Estimates, from a fitted model

For each compound: ML-estimated melting point [K]; ML-estimated mean atomic volume [Å³]; ML-estimated formation enthalpy [eV per atom]
NaZn2I5 is 608 38 -0.9
Ba$_{2}$MnCu$_{2}$Ag$_{2}$S$_{6}$ is 1216 21 -1.1
Ag$_{2}$Ge(AsS$_{3}$)$_{2}$ is 751 22 -0.24
SeI is 391 36 0.02
Cu$_{3}$WSe$_{6}$ is 926 23 -0.31
Ni$_{2}$Cu is 1427 11.2 -0.01
NdCoRe$_{2}$O$_{10}$ is 1222 14.9 -2.1
PCl3Se is 316 28 -0.64
Lu2CBr2 is 1549 23 -1.5
Gd$_{26}$Ru$_{8}$P$_{9}$ is 1464 24 -0.9
Cs4Sn0.7Pd0.3I6 is 748 49 -1.4
cubic Pt$_{3}$Cu (Pm-3m, no. 221) is 1617 14.2 -0.08
La2Bi is 1898 34 -0.9
ZnInGaTe$_{4}$ is 1099 31 -0.47
LiMgCl$_{3}$ is 763 20 -2.2
Ni0.94Cr0.06 is 1608 11.0 0.02
CrCuBi is 976 19.1 0.04
Mo$_{0.9}$W$_{0.1}$S$_{2}$ is 1537 17.7 -1.0
OsSi$_{2}$ is 1932 14.0 -0.39
Na4GeO3 is 1080 15.3 -1.7
HCSeN is 369 16.2 0.26
FeTeGaAs is 1204 22 -0.31
LiSeCP is 613 22 -0.12
CuScSeS is 1498 19.6 -1.4
tetragonal SrAl$_{2}$B$_{4}$ (P4$_{2}$/mnm, no. 136) is 2066 12.7 -0.38
ordered Cs$_{0.5}$Rb$_{0.5}$ is 321 102 -0.05
K$_{3}$LaBr$_{6}$ is 895 37 -2.1
PdAuCl$_{4}$ is 551 25 -0.48
ClF is 176 20 -0.50
PrAl3V is 1601 18.8 -0.39
AlTe$_{2}$ is 1076 32 -0.48
NdK$_{2}$Rb$_{3}$CoCl$_{10}$ is 822 30 -2.1